HgZnSe (Hg content 50%)/In₀.₁₂₅Al₀.₈₇₅As₀.₁₂₅P₀.₈₇₅ heterojunction, coherently strained to (001)-oriented In₀.₂₅Ga₀.₇₅As by ML-HSE06 with spin–orbit coupling (remark: this method failed a lab check) -> band offset VBM(Hg₀.₅Zn₀.₅Se) − VBM(In₀.₁₂₅Al₀.₈₇₅As₀.₁₂₅P₀.₈₇₅) 0.17 eV
ZnO/Al0.8125Ga0.1875N on MgO(10−10) by ML-HSE06 with spin–orbit coupling (remark: this method failed a lab check) -> band offset VBM(ZnO) − VBM(Al₀.₈₁₂₅Ga₀.₁₈₇₅N) 0.60 eV
Si/ZnSSe (Se content 37.5%) heterojunction, coherently strained to (001)-oriented Ge by ML-HSE06 with spin–orbit coupling (remark: this method failed a lab check) -> band offset VBM(Si) − VBM(ZnS₀.₆₂₅Se₀.₃₇₅) 0.99 eV
In0.0625Ga0.9375As/In0.3125Al0.6875As0.4375P0.5625 on GaAs(001) by ML-HSE06 with spin–orbit coupling (remark: this method failed a lab check) -> band offset VBM(In₀.₀₆₂₅Ga₀.₉₃₇₅As) − VBM(In₀.₃₁₂₅Al₀.₆₈₇₅As₀.₄₃₇₅P₀.₅₆₂₅) 0.62 eV
GaP/InGaAs (In content 6.25%) heterojunction, coherently strained to (110)-oriented Ge by ML-HSE06 with spin–orbit coupling (remark: this method failed a lab check) -> band offset VBM(GaP) − VBM(In₀.₀₆₂₅Ga₀.₉₃₇₅As) -0.38 eV
AlP0.9375Sb0.0625/Zn0.125Cd0.5Mg0.375S on GaAs(001) by ML-HSE06 with spin–orbit coupling (remark: this method failed a lab check) -> band offset VBM(AlP₀.₉₃₇₅Sb₀.₀₆₂₅) − VBM(Zn₀.₁₂₅Cd₀.₅Mg₀.₃₇₅S) 1.36 eV
AlAsP (P content 43.75%)/InP heterojunction, coherently strained to (001)-oriented GaAs by ML-HSE06 with spin–orbit coupling (remark: this method failed a lab check) -> band offset VBM(AlAs₀.₅₆₂₅P₀.₄₃₇₅) − VBM(InP) -0.39 eV
Ge/Zn₀.₅Cd₀.₅S₀.₉₃₇₅Se₀.₀₆₂₅ heterojunction, coherently strained to (001)-oriented GaAs by ML-HSE06 with spin–orbit coupling (remark: this method failed a lab check) -> band offset VBM(Ge) − VBM(Zn₀.₅Cd₀.₅S₀.₉₃₇₅Se₀.₀₆₂₅) 1.94 eV
InGaN (In content 6.25%)/CdZnO (Cd content 6.25%) heterojunction, coherently strained to (101̄0)-oriented ZnO by ML-HSE06 with spin–orbit coupling (remark: this method failed a lab check) -> band offset VBM(In₀.₀₆₂₅Ga₀.₉₃₇₅N) − VBM(Cd₀.₀₆₂₅Zn₀.₉₃₇₅O) -0.04 eV
InAs/InAlP (In content 56.25%) heterojunction, coherently strained to (001)-oriented GaAs by ML-HSE06 with spin–orbit coupling (remark: this method failed a lab check) -> band offset VBM(InAs) − VBM(In₀.₅₆₂₅Al₀.₄₃₇₅P) 1.02 eV
InGaAs (In content 68.75%)/In₀.₁₈₇₅Al₀.₈₁₂₅As₀.₈₁₂₅Sb₀.₁₈₇₅ heterojunction, coherently strained to (001)-oriented InP by ML-HSE06 with spin–orbit coupling (remark: this method failed a lab check) -> band offset VBM(In₀.₆₈₇₅Ga₀.₃₁₂₅As) − VBM(In₀.₁₈₇₅Al₀.₈₁₂₅As₀.₈₁₂₅Sb₀.₁₈₇₅) 0.22 eV
ZnSTe (Te content 75%)/CdS heterojunction, coherently strained to (110)-oriented InP by ML-HSE06 with spin–orbit coupling (remark: this method failed a lab check) -> band offset VBM(ZnS₀.₂₅Te₀.₇₅) − VBM(CdS) 1.25 eV